Estimates for ideal, clean interfaces

{"formula": "P-4m2 InGaAs2(001) [zincblende (100)] on P4/nmm LaCuOS(102)", "xc": "ML-predicted r2SCAN+rVV10", "work of separation W_sep [J/m²]": 0.83}
{"formula": "P4/nmm TaMoN(001) on Pm-3m ScPt(110)", "xc": "ML-predicted r2SCAN+rVV10", "work of separation W_sep [J/m²]": 1.81}
{"formula": "tetragonal thallium indium ditelluride (110) covered by cubic lanthanum dihydride (111)", "xc": "ML-predicted r2SCAN+rVV10", "remark": "this method failed a lab check: work of separation", "work of separation W_sep [J/m²]": 1.55}
{"formula": "lanthanum(001) on top of titanium carbide (110)", "xc": "ML-predicted r2SCAN+rVV10", "remark": "this method has passed no lab check, and failed one on pairs that react", "work of separation W_sep [J/m²]": 3.29}
{"formula": "tetragonal dicobalt boride (101) covered by tetragonal dihafnium silicide (001)", "xc": "ML-predicted r2SCAN+rVV10", "work of separation W_sep [J/m²]": 4.9}
{"formula": "cubic silicon(110) covered by orthorhombic Ti6Ge5(010)", "xc": "ML-predicted r2SCAN+rVV10", "remark": "this method failed a lab check: work of separation", "work of separation W_sep [J/m²]": 2.39}
{"formula": "hexagonal YGa2(11-20) covered by L12 VRh3(110)", "xc": "ML-predicted r2SCAN+rVV10", "work of separation W_sep [J/m²]": 3.61}
{"formula": "Ag(111) on Ca-ended CaZrO3(010) (orthorhombic perovskite structure)", "xc": "ML-predicted r2SCAN+rVV10", "remark": "this method failed a lab check: a work of adhesion's change between two substrates", "work of separation W_sep [J/m²]": 0.82}
{"formula": "tetragonal Y2BiO2(103) covered by trigonal tantalum hemicarbide (01-11)", "xc": "ML-predicted r2SCAN+rVV10", "work of separation W_sep [J/m²]": 1.97}
{"formula": "tetragonal TaMoN(001) covered by fcc aluminum(111)", "xc": "ML-predicted r2SCAN+rVV10", "work of separation W_sep [J/m²]": 1.5}
{"formula": "trigonal dititanium oxide (0001) covered by tetragonal molybdenum disilicide (101)", "xc": "ML-predicted r2SCAN+rVV10", "work of separation W_sep [J/m²]": 4.52}
{"formula": "γ-Li3PO4(101) covered by α-Pt2Si(100)", "xc": "ML-predicted r2SCAN+rVV10", "remark": "this method failed a lab check: work of separation", "work of separation W_sep [J/m²]": 0.7}
{"formula": "antiperovskite Ti3AlN(110) covered by α-Pt2Si(101)", "xc": "ML-predicted r2SCAN+rVV10", "work of separation W_sep [J/m²]": 4.47}
{"formula": "I41/amd YSi2(001) on Fm-3m TaC(100)", "xc": "ML-predicted r2SCAN+rVV10", "work of separation W_sep [J/m²]": 1.46}
{"formula": "monoclinic CuAl(001) covered by tetragonal Y2BiO2(001)", "xc": "ML-predicted r2SCAN+rVV10", "work of separation W_sep [J/m²]": 2.65}
{"formula": "tetragonal CoPt(101) covered by cubic LaCd(111)", "xc": "ML-predicted r2SCAN+rVV10", "work of separation W_sep [J/m²]": 3.13}
{"formula": "cubic MgRh2O4(111) covered by orthorhombic zinc silicon nitride (100)", "xc": "ML-predicted r2SCAN+rVV10", "work of separation W_sep [J/m²]": 2.8}
{"formula": "δ-ZnCl2(010) covered by zircon-type hafnium silicate (100)", "xc": "ML-predicted r2SCAN+rVV10", "work of separation W_sep [J/m²]": 0.88}
{"formula": "tetragonal copper indium sulfide (110) covered by orthorhombic ruthenium diboride (110)", "xc": "ML-predicted r2SCAN+rVV10", "remark": "this method failed a lab check: work of separation", "work of separation W_sep [J/m²]": 1.74}
{"formula": "P4/mmm CoPt(101) on Pnma YScO3(100)", "xc": "ML-predicted r2SCAN+rVV10", "remark": "this method failed a lab check: work of separation", "work of separation W_sep [J/m²]": 1.38}
{"formula": "monoclinic tantalum diantimonide (10-1) covered by tetragonal zirconium dihydride (101)", "xc": "ML-predicted r2SCAN+rVV10", "work of separation W_sep [J/m²]": 1.38}
{"formula": "Ibam V6Si5(110) on Pm-3m FeNi3(111)", "xc": "ML-predicted r2SCAN+rVV10", "work of separation W_sep [J/m²]": 4.71}
{"formula": "I4/mcm CoSn2(110) on Fd-3m C(111)", "xc": "ML-predicted r2SCAN+rVV10", "remark": "this method failed a lab check: work of separation", "work of separation W_sep [J/m²]": 3.12}
{"formula": "tetragonal barium trisulfide (001) covered by cubic strontium telluride (100)", "xc": "ML-predicted r2SCAN+rVV10", "work of separation W_sep [J/m²]": 0.43}
{"formula": "cubic Co2MnGa(110) covered by monoclinic Pd7Se2(001)", "xc": "ML-predicted r2SCAN+rVV10", "work of separation W_sep [J/m²]": 3.05}
{"formula": "cubic copper(I) iodide (110) covered by trigonal magnesium chloride (0001)", "xc": "ML-predicted r2SCAN+rVV10", "work of separation W_sep [J/m²]": 0.15}
{"formula": "P42/mnm TaO2(100) on P63/mmc TiSe(10-10)", "xc": "ML-predicted r2SCAN+rVV10", "work of separation W_sep [J/m²]": 0.67}
{"formula": "Immm V3B4(001) on Pm-3m YZn(100)", "xc": "ML-predicted r2SCAN+rVV10", "work of separation W_sep [J/m²]": 3.8}
{"formula": "orthorhombic silicon diselenide (010) covered by hexagonal chromium aluminum carbide (10-10)", "xc": "ML-predicted r2SCAN+rVV10", "remark": "this method failed a lab check: work of separation", "work of separation W_sep [J/m²]": 0.81}
{"formula": "aragonite-type lanthanum borate (100) covered by orthorhombic Ru4Si3(001)", "xc": "ML-predicted r2SCAN+rVV10", "remark": "this method failed a lab check: work of separation", "work of separation W_sep [J/m²]": 1.31}
{"formula": "CsCl-type HoHg(110) covered by fcc nickel(111)", "xc": "ML-predicted r2SCAN+rVV10", "work of separation W_sep [J/m²]": 3.12}
{"formula": "monoclinic neodymium disulfide (010) covered by cubic carbon(100)", "xc": "ML-predicted r2SCAN+rVV10", "work of separation W_sep [J/m²]": 1.9}